Neural-network predictions for known or invented materials:

ML-DFT-r2SCAN run on ThAg2P2 in No. 164, T = 300 K finished: isotopically pure lattice thermal conductivity = 2.88 W/(m K)
ML-DFT-r2SCAN run on osmium tetraphosphide in No. 14, T = 300 K finished: isotopically pure lattice thermal conductivity = 23.0 W/(m K)
ML-DFT-r2SCAN run on Sr3CdGa8O16 in No. 2 finished: mean lattice thermal conductivity with one isotope of each element at 300 K by the Boltzmann equation in r2SCAN = 1.94 W/(m K)
ML-r2SCAN+rVV10 run on In3SbSe3 in No. 31, T = 300 K finished: isotopically pure lattice thermal conductivity = 1.97 W/(m K)